Estimates, from a fitted model

Table 1. Selected properties of Hg2As2O7. ML-estimated highest optical mode frequency: 97.0 meV
Table 1. Selected properties of CrTe0.75Sb0.25. ML-estimated highest optical mode frequency: 27.9 meV